{"compound": "FrHTe", "space_group": "I4/m", "method": "ML-r2SCAN+rVV10", "compression modulus [GPa]": 13}
{"compound": "Mg2Sb2Sr", "space_group": "P-3m1", "method": "ML-r2SCAN and r2SCAN+rVV10", "static relative permittivity": 13}